Estimates for ideal, clean interfaces

fcc Al(100) on hexagonal SrPd5(0001) by ML-predicted r2SCAN+rVV10 => interface separation energy 4.65 J m⁻²
hexagonal Sc2O2S(0001) on monoclinic ZnV2O6(001) by ML-predicted r2SCAN+rVV10 => interface separation energy 0.95 J m⁻²
fcc Ni(110) on tetragonal MoO2(101) by ML-predicted r2SCAN+rVV10 => interface separation energy 2.25 J m⁻²
F-43m CdTe(100) on Fm-3m Rb2O(100) by ML-predicted r2SCAN+rVV10 => interface separation energy 0.53 J m⁻²
cubic Mg2Sn(111) on hexagonal PbI2(0001) by ML-predicted r2SCAN+rVV10 => interface separation energy 0.34 J m⁻²
hexagonal NbN(10-11) on cubic Ca(100) by ML-predicted r2SCAN+rVV10 => interface separation energy 2.33 J m⁻²
zircon-type CaCrO4(101) on rhombohedral RbDyO2(0001) by ML-predicted r2SCAN+rVV10 => interface separation energy 0.52 J m⁻²
cubic BaO(100) on perovskite GdScO3(001) by ML-predicted r2SCAN+rVV10 => interface separation energy 0.95 J m⁻²
tetragonal PdHg(101) on cubic CuI(100) by ML-predicted r2SCAN+rVV10 (remark: this method failed a lab check: work of separation) => interface separation energy 0.69 J m⁻²
orthorhombic CoGe2(110) on TaN(10-11) (P-6m2) by ML-predicted r2SCAN+rVV10 => interface separation energy 3.84 J m⁻²
antifluorite Be2C(111) on stannite Cu2CdGeTe4(103) by ML-predicted r2SCAN+rVV10 => interface separation energy 0.66 J m⁻²
bcc Cr(100) on rhombohedral KErS2(0001) by ML-predicted r2SCAN+rVV10 (remark: this method failed a lab check: work of separation) => interface separation energy 0.27 J m⁻²